Neural-network predictions for known or invented materials

Ca2RuB10 (Pbam) | ML-r²SCAN | compression modulus 174 GPa
Zr$_5$Hf$_3$N$_2$ (Ibam, No. 72) | ML-r²SCAN | compression modulus 129 GPa